Machine-learning estimates, not calculations

surrogate r²SCAN+rVV10 gives a Hf3Te2(001) (I4/mmm)/InAs(100) (F-43m) stack (remark: this method failed a lab check: work of separation) an ideal work of separation (W_sep) of 0.33 J/m².
surrogate r²SCAN+rVV10 predicts that a TaN(11-20) (P-6m2)/Na2Te(111) (Fm-3m) stack (remark: this method failed a lab check: work of separation) has an ideal work of separation (W_sep) of 1.01 J/m².
surrogate r²SCAN+rVV10 predicts that a TaN(100) (Fm-3m)/Pd3B(001) (Pnma) stack has an ideal work of separation (W_sep) of 2.8 J/m².
surrogate r²SCAN+rVV10 predicts that a PbSe(111) (Fm-3m)/SrAgP(10-12) (P63/mmc) stack has an ideal work of separation (W_sep) of 0.75 J/m².
surrogate r²SCAN+rVV10 gives Fd-3m YNi2(110) on Fm-3m ScB12(110) an ideal work of separation (W_sep) of 4.73 J/m².
surrogate r²SCAN+rVV10 gives a BaZnO2(10-10) (P3121)/SrZnO2(001) (Pnma) stack an ideal work of separation (W_sep) of 1.92 J/m².
surrogate r²SCAN+rVV10 gives an Ir3Si(110) (I4/mcm)/ZrTe(10-11) (P-6m2) stack an ideal work of separation (W_sep) of 4.15 J/m².
surrogate r²SCAN+rVV10 gives a CaSnF6(01-12) (R-3)/LaAlO3(110) (Pm-3m) stack an ideal work of separation (W_sep) of 1.24 J/m².
surrogate r²SCAN+rVV10 gives a VIr3(111) (Pm-3m)/Te2O5(001) (P21) stack (remark: this method failed a lab check: work of separation) an ideal work of separation (W_sep) of 1.98 J/m².
surrogate r²SCAN+rVV10 gives a NiSb(10-11) (P63/mmc)/Sb2Te3(0001) (R-3m) stack (remark: this method failed a lab check: work of separation) an ideal work of separation (W_sep) of 1.04 J/m².
surrogate r²SCAN+rVV10 predicts that Pbam Ca2SnO4(010) on P42/mnm ZnSb2O6(101) has an ideal work of separation (W_sep) of 1.26 J/m².
surrogate r²SCAN+rVV10 gives Fm-3m ThN(100) on P63/mmc Er(0001) an ideal work of separation (W_sep) of 2.28 J/m².
surrogate r²SCAN+rVV10 gives a Nb3B2(100) (P4/mbm)/Au(100) (Fm-3m) stack an ideal work of separation (W_sep) of 3.62 J/m².
surrogate r²SCAN+rVV10 gives a Co2FeAl(110) (Fm-3m)/CaTiO3(100) (Pnma) stack (remark: this method failed a lab check: work of separation) an ideal work of separation (W_sep) of 1.44 J/m².
surrogate r²SCAN+rVV10 gives a PtSn2(110) (Fm-3m)/ZrO2(111) (Fm-3m) stack (remark: this method failed a lab check: work of separation) an ideal work of separation (W_sep) of 0.44 J/m².
surrogate r²SCAN+rVV10 predicts that I-42m V3S(101) on Fm-3m PaN(111) has an ideal work of separation (W_sep) of 3.46 J/m².
surrogate r²SCAN+rVV10 predicts that a Cu(110) (Fm-3m)/YbHg(110) (Pm-3m) stack has an ideal work of separation (W_sep) of 2.73 J/m².
surrogate r²SCAN+rVV10 gives the Ta2C(0001) (anti-CdI2 structure)/La(111) interface (remark: this method has passed no lab check, and failed one on pairs that react) a separation work of 3.06 J/m².
surrogate r²SCAN+rVV10 predicts that a Co(0001) (P63/mmc)/CdS(0001)B (P63mc) stack (remark: this method failed a lab check: work of separation) has an ideal work of separation (W_sep) of 2.15 J/m².
surrogate r²SCAN+rVV10 gives the RhSi(001) (FeSi structure)/V(110) interface (remark: this method has passed no lab check, and failed one on pairs that react) a separation work of 4.4 J/m².
surrogate r²SCAN+rVV10 gives a FeNi(101) (P4/mmm)/ZrGe2(021) (Cmcm) stack an ideal work of separation (W_sep) of 2.82 J/m².
surrogate r²SCAN+rVV10 gives an YSi(010) (Cmcm)/Ta2Ni(110) (I4/mcm) stack an ideal work of separation (W_sep) of 3.41 J/m².
surrogate r²SCAN+rVV10 predicts that an YIr2(100) (Fd-3m)/BeSe(110) (F-43m) stack (remark: this method failed a lab check: work of separation) has an ideal work of separation (W_sep) of 1.78 J/m².
surrogate r²SCAN+rVV10 predicts that a HfSi2(021) (Cmcm)/Sr2Ta2O7(010) (Cmcm) stack (remark: this method failed a lab check: work of separation) has an ideal work of separation (W_sep) of 0.44 J/m².
surrogate r²SCAN+rVV10 gives a ZrRu(110) (Pm-3m)/LiGa(111) (Fd-3m) stack an ideal work of separation (W_sep) of 2.1 J/m².
surrogate r²SCAN+rVV10 predicts that F-43m AgI(100) on I4/mmm Ca4Sb2O(001) has an ideal work of separation (W_sep) of 0.66 J/m².
surrogate r²SCAN+rVV10 predicts that a Tm(10-11) (P63/mmc)/Nb3Te(111) (Pm-3n) stack has an ideal work of separation (W_sep) of 2.99 J/m².
surrogate r²SCAN+rVV10 gives Fm-3m NaCl(110) on F-43m ZnS(110) an ideal work of separation (W_sep) of 0.74 J/m².
surrogate r²SCAN+rVV10 predicts that a NbIr(100) (P4/mmm)/Zr5Ge3(10-10) (P63/mcm) stack has an ideal work of separation (W_sep) of 4.88 J/m².
surrogate r²SCAN+rVV10 gives a TaC(100) (Fm-3m)/ScRh3(110) (Pm-3m) stack an ideal work of separation (W_sep) of 3.42 J/m².
surrogate r²SCAN+rVV10 gives a NiSi(111) (Pnma)/KNO3(11-20) (R3m) stack (remark: this method failed a lab check: work of separation) an ideal work of separation (W_sep) of 0.83 J/m².
surrogate r²SCAN+rVV10 gives a LaMg2(110) (Fd-3m)/Sc2O2S(0001) (P63/mmc) stack (remark: this method failed a lab check: work of separation) an ideal work of separation (W_sep) of 1.07 J/m².